# Machine-learning estimates (not first-principles results)

[ML-r²SCAN] tetragonal Cu4F2P4Y3 (I4/mmm, #139): mean interband ε2 from 800 to 2500 nm = 11.3